A fitted model's guesses for known or invented materials.

At the ML-r2SCAN with HSE06's shift level, amorphous (TiO2)0.497(HfO2)0.373(Al2O3)0.13 (remark: a learned potential made the glass; this method failed a lab check) shows a refractive index at 633 nm of 2.148.
At the ML-r2SCAN with HSE06's shift level, glassy 71HfO₂–16ZnO–13SrO (mol%) (remark: a learned potential made the glass; this method failed a lab check) shows a refractive index at 633 nm of 2.020.
At the ML-r2SCAN with HSE06's shift level, amorphous (B2O3)0.439(SiO2)0.302(ZrO2)0.259 (remark: a learned potential made the glass; this method failed a lab check) shows a refractive index at 633 nm of 1.613.
According to ML-r2SCAN with HSE06's shift, amorphous (BaO)0.611(Bi2O3)0.208(Nb2O5)0.111(La2O3)0.069 (remark: a learned potential made the glass; this method failed a lab check) has a refractive index at 633 nm of 2.036.
At the ML-r2SCAN with HSE06's shift level, amorphous (HfO2)0.64(SiO2)0.24(GeO2)0.12 (remark: a learned potential made the glass; this method failed a lab check) shows a refractive index at 633 nm of 1.896.
According to ML-r2SCAN with HSE06's shift, amorphous (HfO2)0.889(Lu2O3)0.072(Ta2O5)0.039 (remark: a learned potential made the glass; this method failed a lab check) has a refractive index at 633 nm of 2.083.
At the ML-r2SCAN with HSE06's shift level, amorphous Mg44Y30Zn19La7 oxynitride with 34% N (remark: a learned potential made the glass; this method failed a lab check) shows a refractive index at 633 nm of 2.140.
At the ML-r2SCAN with HSE06's shift level, amorphous (Ta2O5)0.598(Bi2O3)0.196(Al2O3)0.075(WO3)0.131 (remark: a learned potential made the glass; this method failed a lab check) shows a refractive index at 633 nm of 2.118.
According to ML-r2SCAN with HSE06's shift, amorphous Si0.71Al0.29O1.129N0.484 (remark: a learned potential made the glass; this method failed a lab check) has a refractive index at 633 nm of 1.695.
At the ML-r2SCAN with HSE06's shift level, amorphous Te85Ti9Al6 oxide (remark: a learned potential made the glass; this method failed a lab check) shows a refractive index at 633 nm of 2.160.
At the ML-r2SCAN with HSE06's shift level, amorphous In52Si42Sn6 oxide (remark: a learned potential made the glass; this method failed a lab check) shows a refractive index at 633 nm of 1.818.
According to ML-r2SCAN with HSE06's shift, amorphous (SiO2)0.78(Y2O3)0.128(B2O3)0.091 (remark: a learned potential made the glass; this method failed a lab check) has a refractive index at 633 nm of 1.590.